Estimates from a network trained on simulations (not first-principles results)

formula; theory; estimated band gap Eg of In0.5Al0.1875Ga0.3125P [eV]
AlAs0.8125P0.1875/In0.5Al0.1875Ga0.3125P on GaAs(001); ML-HSE06+SOC; 2.17